tetragonal Tl₂GeI₂Cl₂ in I4/mmm, tetragonal | ML-HSE06 | predicted band gap 1.76 eV
tetragonal Rb₄HgSb₂ in I4̄2m, tetragonal | ML-HSE06 | predicted band gap 1.30 eV
tetragonal K₈Mg₂In₅VTe₁₆ in I4̄m2, tetragonal | ML-HSE06 | predicted band gap 1.13 eV
orthorhombic EuAl₂Se₄ in Cccm, orthorhombic | ML-HSEsol | predicted band gap 2.93 eV